Machine-learning estimates for possibly hypothetical materials (not first-principles results).

| Crystal | Symmetry | Method | Result |
|---|---|---|---|
| NaSrLaF6 | P3 | ML-r2SCAN shifted to the HSE06 gap | direct absorption at 589 nm 0.0 per μm |
| Sr2Cu2Ga3 | C2/m | ML-r²SCAN | elastic constant (C11) 82 GPa |